Estimated by a model fitted to DFT

Formula  Functional  Remark  Interface separation energy [J m⁻²]
hexagonal Zr₃Al₃C₅(0001) deposited on cubic GaAs(110)  estimated r2SCAN+rVV10  this method failed a lab check: work of separation  1.7
P63/mmc Mg(0001) on P6/mmm VB2(10-11)  estimated r2SCAN+rVV10  -  2.3
cubic HfRu(110) deposited on hexagonal Hf(101̄0)  estimated r2SCAN+rVV10  -  3.9
hexagonal MnSb(101̄0) deposited on tetragonal Ni₃P(100)  estimated r2SCAN+rVV10  -  2.3
cubic LuS(100) deposited on hexagonal Nb₅N₆(0001)  estimated r2SCAN+rVV10  -  1.3
cubic Pd₁₆S₇(110) deposited on cubic Ni₃Ge(110)  estimated r2SCAN+rVV10  -  3.7
Im-3m Na(111) on Pm-3n Mo3Si(111)  estimated r2SCAN+rVV10  -  1.4
monoclinic BiSe₂(100) deposited on orthorhombic LaYO₃(001)  estimated r2SCAN+rVV10  -  1.2